Estimates, from a fitted model

ML-estimated bandgap [electronvolts]
Mn4CdInGaTe8 | 1.25
Ba3O4 [P4_2/mbc, no. 135] | 3.14
Ca5Sn2F18 | 7.73
CdO0.95F0.05 [Fm-3m] | 2.62
BaPrCu0.94Ag0.06S3 | 2.19
HgBi4S7 | 1.12
Sc0.95Y0.05N | 1.26
LaGaO2 | 2.11
Cd0.85Zn0.15Te | 1.61
Na2GeBr6O18 | 4.83
Ba2Ni0.95Cu0.05O3 | 1.64
PIF6 | 3.79
ZnP [Pbca, no. 61] | 1.28
Ca4Cd4SiSnAs8 | 1.04
GaH2IO5 | 4.28
La2Ni(SeO)2 | 1.39
Ga0.64Sb1.36Te0.15 | 0.60
Rb0.95Ag0.05YbS2 | 2.65
Sr2Mg2GeN4 | 2.86
Sr2CaWS6 | 1.78
Nd2CdSe4 | 1.81
Sr3GeSb2Se7.75O0.25 | 1.16
In0.72Ga1.28HgSe4 | 1.80
CaCoSO | 1.68
AgPS2 | 2.52
Zn0.365In0.0136Ga0.4394S [F-43m, no. 216] | 3.33
lead(II) tellurate | 3.18
Yb2Fe3Cu3I18 | 2.39
NaInS0.49Se1.51 | 2.64
Ta0.4Sb1.6O5 | 3.78
AgTe3In2Cl [F-43m, no. 216] | 1.35
LaZnNO | 2.60